Values estimated by a neural network for materials that may not exist (not calculations):

Co(0001)/diamond-structured C(001) interface by ML-r2SCAN+rVV10 with HSE06 band edges → barrier height ΦBn 4.37 eV
ClFO7Pb2Se2Te (space group P21) by ML-r²SCAN → electronic contribution to the dielectric constant 3.94
In2Te5 (space group I4/m) by ML-r2SCAN+rVV10 → average linear thermal expansion coefficient at 300 K 12.7 10⁻⁶/K
CdBeTe2 (space group Pmc21) by ML-r2SCAN and r2SCAN+rVV10 → electronic contribution to the dielectric constant 7.29
Tl(0001)/Ga-terminated Ti2GaC(0001) interface by ML-r2SCAN+rVV10 (remark: this method failed a lab check) → reversible work per unit area to separate the interface into two free surfaces 1.28 J/m2
Pm-3m KZnF3(110) on Pm-3m LaAlO3(100) by ML-r2SCAN+rVV10 (remark: this method failed a lab check) → work per unit area to separate the interface into two free surfaces 1.77 J/m2
Ta9Sn2Sb3W3O (space group P-4m2) by ML-r2SCAN+rVV10 → estimated energy band gap 0.00 eV
Sr2BiZrO6 (space group P21/c) by ML-r²SCAN → modulus of rigidity 66 GPa
BaCuScTeS2 (space group Cmcm), (011) surface, from the bulk band edges by ML-HSE06 → E_vac − E_VBM 5.04 eV
As6Ge9S4Se15 (space group P1) by ML-r2SCAN+rVV10 → modulus of rigidity 14.3 GPa
Cu3GaPt4 (space group I4/mmm) by ML-r2SCAN, quasi-harmonic to first order → r2SCAN-calculated average linear thermal expansivity at T = 300 K 11.4 10⁻⁶/K
MgSiAsP (space group Cc), neutral Mg vacancy, Mg-rich by ML-r²SCAN → formation enthalpy 3.97 eV
Ba(110)/CaO(001) interface by ML-r2SCAN+rVV10 with HSE06 band edges → barrier height ΦBn 1.36 eV
In(101)/diamond-structured C(111) interface by ML-r2SCAN+rVV10 (remark: this method failed a lab check) → reversible work per unit area to separate the interface into two free surfaces 0.61 J/m2
I-42d MgGeAs2(100) on P63/mmc InGaO3(11-20) by ML-r2SCAN+rVV10 (remark: this method failed a lab check) → work per unit area to separate the interface into two free surfaces 1.53 J/m2
Fm-3m BaO(100) grown on Fm-3m SrTe(100) by ML-r2SCAN+rVV10 (remark: this method failed a lab check) → work per unit area to separate the interface into two free surfaces 0.47 J/m2
P-3m1 BaMg2Sb2(0001) covered by Pm-3m ThTe(110) by ML-r2SCAN+rVV10 with HSE06 band edges (remark: this method failed a lab check) → barrier height ΦBn 0.18 eV
C19H17N (space group P21) by ML-r2SCAN+rVV10 (remark: without LO-TO splitting) → ω_max(Γ) 3226 cm-1
MnRh2S4 (space group Fd-3m), (311) surface, from the bulk band edges by ML-r²SCAN → E_vac − E_VBM 5.69 eV
Ta3Y/amorphous HfO2 interface, with 4.5 interfacial O atoms per nm² by ML-r²SCAN (remark: a learned potential made the glass) → work per unit area to separate the interface without relaxation 3.41 J/m2
interface of AlxGa1−xAs (x = 0.25) with GaAs1−xPx (x = 0.5625) on a (001) Al0.25Ga0.75As substrate by ML-HSE06+SOC (remark: this method failed a lab check) → band offset VBM(first layer) − VBM(second layer) 0.01 eV
Ag3AlGa2Se6(2 1 1) slab (space group I-4) by ML-r2SCAN+rVV10 → E_vac − E_VBM 5.76 eV
B2BeO6Sn (space group R-3), neutral O vacancy defect, O-rich by ML-r2SCAN+rVV10 → formation enthalpy 5.69 eV
Co7Ge14Li7O40W (space group P21) by ML-r2SCAN+U (remark: without LO-TO splitting) → ω_max(Γ) 873 cm-1